Surrogate-model predictions for real and hypothetical materials

Calculations on amorphous Ca63Nb27Al10 oxide with ML-r²SCAN+rVV10 (remark: a learned potential made the glass) yield a formation energy per atom (E$_{form}$) of -3.2 eV atom⁻¹. With ML-r2SCAN, we obtain for amorphous Nb$_{75}$N$_{25}$ (remark: a learned potential made the glass) a formation energy per atom (E$_{form}$) of -0.5 eV atom⁻¹. Calculations on amorphous (Al$_2$O$_3$)$_{0.68}$(La$_2$O$_3$)$_{0.22}$(Lu$_2$O$_3$)$_{0.1}$ with ML-r²SCAN+rVV10 (remark: a learned potential made the glass) yield a formation energy per atom (E$_{form}$) of -3.4 eV atom⁻¹. Calculations on amorphous Ge$_9$As$_{27}$Te$_{64}$ (at.%) with ML-r²SCAN+rVV10 (remark: a learned potential made the glass) yield a formation energy per atom (E$_{form}$) of 0.1 eV atom⁻¹. Calculations on amorphous (Ga$_2$O$_3$)$_{0.653}$(MgO)$_{0.264}$(ZnO)$_{0.083}$ with ML-r²SCAN+rVV10 (remark: a learned potential made the glass) yield a formation energy per atom (E$_{form}$) of -2.1 eV atom⁻¹. Calculations on amorphous Zr$_{35}$Hf$_{14}$B$_9$N$_{42}$ (at.%) with ML-r2SCAN (remark: a learned potential made the glass) yield a formation energy per atom (E$_{form}$) of -1.4 eV atom⁻¹. Calculations on amorphous As60Ge17Se23 with ML-r²SCAN+rVV10 (remark: a learned potential made the glass) yield a formation energy per atom (E$_{form}$) of 0.0 eV atom⁻¹. Calculations on amorphous Ta$_{0.79}$La$_{0.21}$O$_{0.983}$N$_{0.871}$ with ML-r²SCAN+rVV10 (remark: a learned potential made the glass) yield a formation energy per atom (E$_{form}$) of -2.4 eV atom⁻¹.